Machine-learning estimates, not calculations

formula & method & remark & work of separation (WoS) [J/m^2] \\
\hline
Fm-3m Co2MnSi(110) on Pnma PrScO3(100) & surrogate r²SCAN+rVV10 & this method failed a lab check: work of separation & 1.8 \\
β-W (100)/SiO$_{2}$ (001) (I$\bar{4}$2d) junction & surrogate r²SCAN+rVV10 & this method failed a lab check: work of separation & 3 \\